Machine-learning estimates, not calculations

rhombohedral LaAlO3 in R-3c, vacancy of La next to a vacancy of La by estimated DFT-HSE06 (remark: shallow levels aren't counted) -> charge-state transition level (2-/3-) under the CBM 4.28 eV
monoclinic ZrO2 in P2_1/c, no. 14, vacancy–carbon defect pair (V_{O}–C_{Zr}) by ML-DFT-HSE06 (remark: shallow levels aren't counted) -> charge-state transition level (1-/2-) under the CBM 1.04 eV
α-Al2O3, chromium–carbon defect pair (Cr_{i}–C_{i}) by ML-DFT-HSE06 (remark: shallow levels aren't counted) -> charge-state transition level (7+/6+) under the CBM 7.33 eV
ordered Hf0.5Zr0.5O2 in Pc, no. 7, oxygen–germanium defect pair (O_{i}–Ge_{Zr}), ordered arrangement of the alloy atoms by estimated DFT-HSE06 (remark: shallow levels aren't counted) -> charge-state transition level (2+/0) under the CBM 4.55 eV
bixbyite In2O3, vacancy–carbon defect pair (V_{In}–C_{O}) by ML-predicted DFT-HSE06 (remark: shallow levels aren't counted) -> charge-state transition level (5+/3+) under the CBM 1.28 eV
2H-MoS2, oxygen–calcium defect pair (O_{S}–Ca_{Mo}) by ML-estimated DFT-HSE06 (remark: shallow levels aren't counted) -> charge-state transition level (0/1-) under the CBM 1.12 eV
quartz (SiO2) in P3_221, no. 154, vacancy–niobium defect pair (V_{O}–Nb_{Si}) by ML-estimated DFT-HSE06 (remark: shallow levels aren't counted) -> charge-state transition level (3+/1+) under the CBM 6.11 eV
ZrSiO4 in I41/amd, Ga on Si's site next to interstitial C by estimated DFT-HSE06 (remark: shallow levels aren't counted) -> charge-state transition level (3+/1+) under the CBM 3.39 eV